At the ML-r2SCAN meta-GGA level, Ca2TiO4 (space group P21/c) shows a wavenumber of the most intense infrared band of 678 cm-1.
According to ML-r2SCAN+rVV10 and r2SCAN, orthorhombic PrO3Cl (space group P212121) has a wavenumber of the most intense infrared band of 603 cm-1.
According to ML-r2SCAN meta-GGA, monoclinic Tb(OH)2Cl (space group P21/m) has a wavenumber of the most intense infrared band of 1059 cm-1.
According to ML-PBEsol+U, monoclinic SrCaH3Cl (space group Cm) has a wavenumber of the most intense infrared band of 586 cm-1.
At the ML-r2SCAN+rVV10 and r2SCAN level, rhombohedral Ca3Mg2As2S2 (space group R3m) shows a wavenumber of the most intense infrared band of 274 cm-1.
At the ML-r2SCAN and HSE06 level, tetragonal Sr2Mn2OSe2F2 (space group I4/mmm) shows a wavenumber of the most intense infrared band of 361 cm-1.
According to ML-r2SCAN+rVV10 and r2SCAN, rhombohedral ordered MgTe0.5Se0.5 (space group R3m) has a wavenumber of the most intense infrared band of 264 cm-1.
According to ML-r2SCAN meta-GGA, triclinic Ca2AlTiSi2O9F (space group P1) has a wavenumber of the most intense infrared band of 831 cm-1.
According to ML-r2SCAN meta-GGA, AgScO2 (space group P63/mmc) has a wavenumber of the most intense infrared band of 334 cm-1.
According to ML-r2SCAN meta-GGA, tetragonal SnTiO4 (space group I41md) has a wavenumber of the most intense infrared band of 214 cm-1.
At the ML-r2SCAN meta-GGA level, Ba2SrTeO6 (space group Fm-3m) shows a wavenumber of the most intense infrared band of 637 cm-1.
At the ML-r2SCAN meta-GGA level, tetragonal K3La2V3O12 (space group I-4m2) shows a wavenumber of the most intense infrared band of 772 cm-1.
According to ML-r2SCAN+rVV10 and r2SCAN, monoclinic RbNa2ScCl6 (space group C2) has a wavenumber of the most intense infrared band of 295 cm-1.
According to ML-r2SCAN meta-GGA, MgTeN (space group P-4) has a wavenumber of the most intense infrared band of 503 cm-1.
At the ML-PBEsol+U level, Ca6Ti3AgO14 (space group C2/m) shows a wavenumber of the most intense infrared band of 373 cm-1.
According to ML-r2SCAN meta-GGA, monoclinic Ba8Si3GeSe12S4 (space group P21) has a wavenumber of the most intense infrared band of 454 cm-1.
According to ML-r2SCAN+rVV10 and r2SCAN, orthorhombic Pr7NdTe4Se14S2 (space group P212121) has a wavenumber of the most intense infrared band of 188 cm-1.
At the ML-r2SCAN+rVV10 and r2SCAN level, triclinic K2Ta3Ag5I18Cl4 (space group P-1) shows a wavenumber of the most intense infrared band of 214 cm-1.
According to ML-r2SCAN meta-GGA, LaGaSO6 (space group P-31c) has a wavenumber of the most intense infrared band of 622 cm-1.
According to ML-r2SCAN meta-GGA, tetragonal barium hydride (space group I4/mmm) has a wavenumber of the most intense infrared band of 445 cm-1.
According to ML-r2SCAN meta-GGA, triclinic Nb2Zn3CdP6O24 (space group P1) has a wavenumber of the most intense infrared band of 990 cm-1.
At the ML-r2SCAN meta-GGA level, V2Mo2O11 (space group Pmn21) shows a wavenumber of the most intense infrared band of 499 cm-1.
According to ML-r2SCAN+U and HSE06, orthorhombic SrNiF5 (space group Fmmm) has a wavenumber of the most intense infrared band of 571 cm-1.
According to ML-r2SCAN+rVV10 and HSE06, Cd4Se3S (space group Pmm2) has a wavenumber of the most intense infrared band of 219 cm-1.
According to ML-r2SCAN+U and HSE06, NaI3 (space group C2/c) has a wavenumber of the most intense infrared band of 124 cm-1.
According to ML-r2SCAN meta-GGA, Ca4ZrScAsO9 (space group P21/c) has a wavenumber of the most intense infrared band of 291 cm-1.
At the ML-r2SCAN+U and HSE06 level, orthorhombic MnFe(AsO4)2 (space group Pmn21) shows a wavenumber of the most intense infrared band of 711 cm-1.
At the ML-r2SCAN+U and HSE06 level, trigonal GaCdMnF6 (space group P-31c) shows a wavenumber of the most intense infrared band of 388 cm-1.
At the ML-r2SCAN meta-GGA level, tetragonal Sr9Ge4O (space group I4/m) shows a wavenumber of the most intense infrared band of 228 cm-1.
According to ML-r2SCAN meta-GGA, orthorhombic La7Be14Nb7S2N30 (space group Cmc21) has a wavenumber of the most intense infrared band of 720 cm-1.
According to ML-r2SCAN+U and HSE06, monoclinic Na2Ni3(PO4)2(OH)2 (space group C2/m) has a wavenumber of the most intense infrared band of 2324 cm-1.
At the ML-r2SCAN+U+rVV10 and HSE06 level, monoclinic GdPF2 (space group C2/m) shows a wavenumber of the most intense infrared band of 253 cm-1.